ML-hybrid DFT (HSE06) predicts that Ir incorporated on the vanadium sublattice in Mg2VN3 (Cmc21) (remark: further charges may be stable) has a transition level above valence band (+1/0) of 1.52 eV.

ML-r²SCAN with HSE06 band edges predicts that O incorporated on the N sublattice in ordered In0.25Ga0.75N (P3m1) (remark: further charges may be stable) has a transition level above valence band (+1/0) of 1.84 eV.